Within ML-r²SCAN, Ca5Hf4Ga6Rh25 in P1 is found to have a ΔE<sub>f</sub> of -0.63 eV atom⁻¹.

The (110) surface of Tm3AlS6 in Cmc21 was studied in ML-r²SCAN+rVV10 (remark: 4f levels left out), where its E<sub>vac</sub> − E<sub>VBM</sub> equals 5.89 eV.

Within ML-r²SCAN+rVV10, amorphous Hf<sub>22.7</sub>Nb<sub>7.5</sub>B<sub>2.3</sub>O<sub>67.5</sub> (remark: a learned potential made the glass) is found to have a modulus of elasticity of 126 GPa.

Zr16GeSi7 in I422 was studied in ML-PBEsol, where its resistivity ρ at 300 K equals 64 uOhm cm.

Se on Br's site in KInBr3 in P-3 was studied in ML-r²SCAN+rVV10 with HSE06 band edges (remark: further charges may be stable), where its (-/0) CTL above the VBM equals 1.70 eV.

La<sub>2</sub>Cd<sub>6</sub>BiPb<sub>3</sub> in P2<sub>1</sub>/c was studied in ML-r²SCAN, where its G equals 18.5 GPa.

Within ML-r²SCAN with HSE06 band edges, a Ti-for-Ta substitution in Li<sub>2</sub>Ta<sub>4</sub>O<sub>11</sub> in R-3c (defect formation energy minimized over growth conditions) (remark: further charges may be stable) is found to have a defect formation energy at mid-gap of 0.41 eV.

A Li-for-Zn substitution in Cd<sub>2</sub>ZnTe<sub>2</sub>Se in Cmc2<sub>1</sub> was studied in ML-DD-RSH-CAM (remark: further charges may be stable), where its (-/0) CTL above the VBM equals 0.06 eV.

A Si-for-Sb substitution in SbI<sub>3</sub> (antimony triiodide) in R-3 was studied in ML-DD-RSH-CAM (remark: further charges may be stable), where its (-/0) CTL above the VBM equals 1.53 eV.

CaLaNi<sub>10</sub> in P6/mmm was studied in ML-r²SCAN, where its bare plasma frequency ω<sub>pl</sub> equals 3.77 eV.

Within ML-r²SCAN+rVV10, Ag₂HgSnTe₄ in #121 (remark: without LO-TO splitting) is found to have an ω<sub>max</sub>(Γ) of 182 1/cm.

amorphous gallium-germanium-sulfur (32 at.% Ga, 28 at.% Ge and 40 at.% S) was studied in ML-r²SCAN (remark: a learned potential made the glass), where its DC dielectric constant equals 15.3.

Within ML-r²SCAN+U, the (110) surface of Na2CuFeF7 in Cc (from the bulk band edges) is found to have an E<sub>vac</sub> − E<sub>VBM</sub> of 6.76 eV.

Within an ML model of the study of a defect (r²SCAN, against HSE06's band edges), an Ir-for-In substitution in cubic AgIn<sub>5</sub>S<sub>8</sub> (remark: further charges may be stable) is found to have a ΔE<sub>f</sub> of the defect at midgap under optimal growth conditions for its formation of 0.71 eV.

Within ML-r²SCAN+rVV10 with HSE06 band edges, rhombohedral Ba<sub>3</sub>Nb<sub>2</sub>O<sub>8</sub> (01-15) deposited on orthorhombic AlTaO<sub>4</sub> (010) is found to have a band offset VBM(Ba<sub>3</sub>Nb<sub>2</sub>O<sub>8</sub>) − VBM(AlTaO<sub>4</sub>) of -0.59 eV.

Tl<sub>2</sub>CaO<sub>4</sub> in I4/m was studied in ML-r²SCANh (remark: without LO-TO splitting), where its ω<sub>max</sub>(Γ) equals 575 1/cm.

Within ML-r²SCAN+rVV10, Fm-3m PbS(110) on F-43m TiPtSn(110) (remark: this method failed a lab check) is found to have an interfacial work of separation of 2.04 J/m².

amorphous Ge33Sb20In8S39 was studied in ML-r²SCAN+rVV10 (remark: a learned potential made the glass), where its density ρ equals 4.55 g/cm3.

amorphous silicon-tellurium (18 at.% Si and 82 at.% Te) was studied in ML-r²SCAN+D3 (remark: a learned potential made the glass), where its ΔE<sub>f</sub> equals 0.07 eV atom⁻¹.

Within ML-r²SCAN+D3, amorphous germanium-tellurium-selenium (16 at.% Ge, 7 at.% Te and 77 at.% Se) (remark: a learned potential made the glass) is found to have a predicted energy gap excluding band tails of 1.60 eV.

YDy<sub>3</sub>Se<sub>6</sub> in P2<sub>1</sub>/m was studied in ML-r²SCAN, where its hole mass equals 0.60 mₑ.

Within ML-HSE06+SOC, the interface of ZnO with In<sub>0.0625</sub>Al<sub>0.1875</sub>Ga<sub>0.75</sub>N on GaN(0001) (remark: this method failed a lab check) is found to have a band offset VBM(ZnO) − VBM(In<sub>0.0625</sub>Al<sub>0.1875</sub>Ga<sub>0.75</sub>N) of 0.15 eV.

TlIn<sub>7</sub>Te<sub>8</sub>Se<sub>4</sub> in P1 was studied in ML-r²SCAN, where its ΔE<sub>f</sub> equals -0.47 eV atom⁻¹.

Within ML-r²SCAN+rVV10 with HSE06 band edges, Pnnm RuAs2(010) on Cmcm BaZnOS(010) is found to have a band offset VBM(RuAs<sub>2</sub>) − VBM(BaZnOS) of 1.15 eV.

Within ML-r²SCAN+rVV10, amorphous Pt<sub>9</sub>H (2.188 g/cm3) (remark: a learned potential made the glass) is found to have a modulus of elasticity of 105 GPa.

Within ML-r²SCAN, crystalline Zr3Tl on amorphous HfO2 with 7 O/nm² between them (remark: a learned potential made the glass) is found to have a rigid work of separation of 3.38 J/m².

A neutral Se vacancy in Y<sub>2</sub>SiSe in R-3m (under selenium-rich conditions) was studied in ML-r²SCAN+rVV10, where its defect formation enthalpy ΔH<sub>f</sub> equals 4.93 eV.

Within ML-r²SCAN+rVV10, CsRb<sub>2</sub>BAs<sub>2</sub> in C2/c is found to have a B<sub>0</sub> of 17.2 GPa.

Ba<sub>5</sub>Ti<sub>3</sub>O<sub>13</sub> in P6<sub>3</sub>/m was studied in ML-r²SCAN, where its average linear thermal expansion coefficient at 300 K equals 12.7 ppm/K.

K<sub>3</sub>Sr<sub>2</sub>AmO<sub>6</sub> in C2/m was studied in ML-r²SCAN, where its hole mass equals 9.0 mₑ.

Te<sub>8</sub>H<sub>12</sub>C<sub>4</sub>N<sub>6</sub>O<sub>9</sub> in P-1 was studied in ML-PBEsol, where its B<sub>0</sub> equals 19.2 GPa.

Within ML-RPBE, the (301) surface of GdFe4Al8 in I4/mmm is found to have an adsorption energy of OH calculated with the RPBE functional of -1.09 eV.